Predictions of a model fitted to DFT for possibly hypothetical materials:

| crystal | theory | Wad (unrelaxed) [J/m2] |
|---|---|---|
| 1L MoSSe (Se side down) in contact with Ta2Se | ML-r2SCAN+rVV10 | 0.3 |
| 1L bismuth oxybromide in contact with Ti2CCl2 | ML-r2SCAN+rVV10 | 0.2 |